Al1 Ga1 Y2 in P4/mmm, no. 123 / ML-DFT-r2SCAN / shear wave velocity: 2.71 km s⁻¹
Bi1 Te1 in P-3m1, no. 164 / ML-r2SCAN+rVV10 / shear wave velocity: 1.53 km s⁻¹